Estimates, from a fitted model

For each compound: ML-estimated bulk modulus K [GPa]; ML-estimated mean atomic volume [Å³]
HPt | 210, 8.83
YbH2IO2 | 42, 14.54
Ni2CMo2 | 300, 11.54
Fe0.96Ga0.04ReO4 | 160, 11.56
Sr3Cr3WO15 | 65, 14.27
BaZrCeSiO7 | 100, 14.78
La3Y4NO13 | 130, 14.59
Pt3S4 | 90, 17.94
LiMn4AlSi8 | 140, 13.08
Al20.1V2Ga0.1 | 90, 16.59
SrYbGe4N7 | 150, 12.85
EuInO3 | 170, 13.53
LaBa6IO7 | 59, 23.1
ZnNiSi2O6 | 140, 10.18
CaNiSn [P-62m] | 69, 21.0
pyrochlore Pr2Pt2O7 | 200, 12.82